Machine-learning estimates, not calculations

We ran ML-predicted r2SCAN+rVV10 on P63/mmc Zr2InN(0001) on Fm-3m ZrN(100) and found that its work of separation is 2.4 J/m².
When Im$\bar{3}$m Na (100) grown on Fm$\bar{3}$m MnS (100) is calculated with ML-predicted r2SCAN+rVV10 (remark: this method failed a lab check: work of separation), the work of separation is 0.6 J/m².
We ran ML-predicted r2SCAN+rVV10 on R-3m Sr2NI(0001) on Fm-3m HfO2(111) and found that its work of separation is 0.2 J/m².
We ran ML-predicted r2SCAN+rVV10 on Fm$\bar{3}$m VN (100) grown on R$\bar{3}$m PtCoO$_{2}$ (11$\bar{2}$0) and found that its work of separation is 2.4 J/m².
When R$\bar{3}$c InF$_{3}$ (0001) grown on Pmc2$_{1}$ ScAlN$_{2}$ (100) [wurtzite (11-20)] is calculated with ML-predicted r2SCAN+rVV10, the work of separation is 1.4 J/m².
When Fm$\bar{3}$m TbTe (100) grown on P6$_{3}$/mmc LiO (10$\bar{1}$0) is calculated with ML-predicted r2SCAN+rVV10 (remark: this method failed a lab check: work of separation), the work of separation is 1.7 J/m².
We ran ML-predicted r2SCAN+rVV10 on Rh(001) on SrMoO3(110) (cubic perovskite structure) (remark: this method has passed no lab check, and failed one on pairs that react) and found that its work of separation is 2.6 J/m².
When I41/amd ZrSiO4(110) on Fm-3m CrN(100) is calculated with ML-predicted r2SCAN+rVV10, the work of separation is 1.3 J/m².